These calculated values have been blurred a little, so none is exact.

In this work, the pair binding energy (positive if bound) for neutral pair from neutral constituents for Si on Ga's site next to interstitial H in wurtzite GaN (P63mc) at the approximate HSE level is about 1.49 eV.
Based on approximate HSE, the pair binding energy (positive if bound) for neutral pair from neutral constituents for As on Ge's site next to In on Ge's site in diamond-cubic Ge (Fd-3m) is estimated at about 1.3 eV.
We consider a vacancy of Te next to a vacancy of Zn in ZnTe (F-43m) (remark: v_Te can rearrange into a lower defect), for which the approximate HSE pair binding energy (positive if bound) for neutral pair from neutral constituents is about 3.38 eV.
Q: What is the approximate HSE pair binding energy (positive if bound) for neutral pair from neutral constituents for N on O's site next to interstitial H in alpha-SnO (P4/nmm)? A: 1.43 eV.
The pair binding energy (positive if bound) for neutral pair from neutral constituents obtained with approximate HSE for the silicon-zinc pair (Si$_\text{Ga}$–Zn$_\text{Ga}$) in CuAu-type In$_{0.5}$Ga$_{0.5}$As (alloy with ordered site occupancy) is 1.05 eV.
As for the hafnium-hydrogen pair (Hf$_\text{Ge}$–H$_\text{i}$) in hexagonal GeO$_2$, the pair binding energy (positive if bound) for neutral pair from neutral constituents with approximate HSE comes out at about 0.57 eV.
Note on Ga on As's site next to Mg on Ga's site in zinc-blende GaAs (F-43m): pair binding energy (positive if bound) for neutral pair from neutral constituents with approximate HSE is about 0.91 eV.
Modelling the germanium-nitrogen pair (Ge$_\text{C}$–N$_\text{C}$) in diamond (C) with approximate HSE, one finds that the pair binding energy (positive if bound) for neutral pair from neutral constituents is about 0.88 eV.
